{"formula": "rhombohedral Pt4Sn8AgCo7Zn5", "sg": "R3m, rhombohedral", "xc": "ML-DFT (r2SCAN)", "reflectance at 550 nm [%]": 51.7}